Calculated results with some random noise added

4H-SiC (P6₃mc), Si-vacancy-assisted migration of Si-site P, q = -2, unpaired electrons: 1 by approximate r2SCAN => migration barrier (within the (0 0 1) plane) 3.19 eV